4H-SiC–a-Ge2N2O9 interface | ML-r²SCAN with hybrid band edges (remark: a learned potential made the glass; this method failed a lab check) | electron barrier: 1.4 eV
amorphous Ti0.9Si0.1O2 on monolayer MoSe2 | ML-r²SCAN with hybrid band edges (remark: a learned potential made the glass; this method failed a lab check) | electron barrier: 0.1 eV
GaAs–a-In0.7Hf0.3O1.41N0.16 interface | ML-r²SCAN with hybrid band edges (remark: a learned potential made the glass; this method failed a lab check) | electron barrier: -0.5 eV
InGaAs2–a-BeO interface | ML-r²SCAN with hybrid band edges (remark: a learned potential made the glass; this method failed a lab check) | electron barrier: 4.3 eV
GaN–a-P0.8Mg0.2O2.2 interface | ML-r²SCAN with hybrid band edges (remark: a learned potential made the glass; this method failed a lab check) | electron barrier: 4.7 eV
single-layer WS2–a-SrZrO3 interface | ML-r²SCAN with hybrid band edges (remark: a learned potential made the glass; this method failed a lab check) | electron barrier: 3.2 eV
single-layer MoSe2–a-Ti0.8Ta0.2O2.1 interface | ML-r²SCAN with hybrid band edges (remark: a learned potential made the glass; this method failed a lab check) | electron barrier: 0.1 eV
4H-SiC–a-Hf0.8Ti0.2O1.45N0.36 interface | ML-r²SCAN with hybrid band edges (remark: a learned potential made the glass; this method failed a lab check) | electron barrier: -0.1 eV
Ge–a-N0.9Ti0.1O2.45 interface | ML-r²SCAN with hybrid band edges (remark: a learned potential made the glass; this method failed a lab check) | electron barrier: 2.5 eV
single-layer WSe2–a-HfO1.22N0.52 interface | ML-r²SCAN with hybrid band edges (remark: a learned potential made the glass; this method failed a lab check) | electron barrier: 1.2 eV
4H-SiC–a-Al0.7Zr0.3O1.65 interface | ML-r²SCAN with hybrid band edges (remark: a learned potential made the glass; this method failed a lab check) | electron barrier: 1.0 eV
amorphous Pr0.7Si0.3O1.65 on InGaAs2 | ML-r²SCAN with hybrid band edges, after melting in r²SCAN (remark: this method failed a lab check; 4f levels left out) | electron barrier: 3.1 eV